Neural-network predictions for possibly hypothetical materials (not calculations).

When ordered CuGa$_{1.5}$Al$_{0.5}$ (P$\bar{4}$m2, no. 115) is calculated with ML-r2SCAN, the unscreened free-electron (Drude) plasma energy is 8.4 eV.

When PrAg2Zn (Amm2) is calculated with ML-r2SCAN, the unscreened free-electron (Drude) plasma energy is 4.1 eV.

We ran ML-r2SCAN on Ag$_2$Pt$_3$Sb (P1, no. 1) and found that its unscreened free-electron (Drude) plasma energy is 4.2 eV.

We ran ML-r2SCAN on HfTiFeIr (F$\bar{4}$3m, no. 216) and found that its unscreened free-electron (Drude) plasma energy is 4.0 eV.

When La2AuAl3 (Pmm2) is calculated with ML-r2SCAN, the unscreened free-electron (Drude) plasma energy is 3.1 eV.

We ran ML-r2SCAN on In$_7$Bi$_7$TeAs$_2$Au$_{28}$ (P2/m, no. 10) and found that its unscreened free-electron (Drude) plasma energy is 4.5 eV.

When Sc4Al3IrRh (F-43m) is calculated with ML-r2SCAN, the unscreened free-electron (Drude) plasma energy is 2.3 eV.

When Zr$_2$NiPdAu$_2$As$_2$ (P$\bar{4}$m2, no. 115) is calculated with ML-r2SCAN, the unscreened free-electron (Drude) plasma energy is 3.2 eV.